Estimates from a network trained on simulations for materials that may not exist (not first-principles results).

formula & space group & method & remark & result \\
\hline
C$_{7}$H$_{13}$BF$_{3}$N & #11 & ML-r2SCAN+rVV10 & - & average electron effective mass 4 mₑ \\
Y2CdSiAg4Se8 & P21/c & ML-r2SCAN+rVV10 & - & K$_{0}$ 56 GPa \\
amorphous As83Ta17 oxide & - & ML-HSE06 & a learned potential made the glass & estimated energy gap including band tails 4.4 eV \\
SiO$_{2}$/HfO$_{2}$ (amorphous, oxide dipole layer with Ge/Tl = 75/25) & - & ML-r2SCAN & a learned potential made the glass; this method failed a lab check; the HfO2 is largely crystalline & ΔVt -0.51 V \\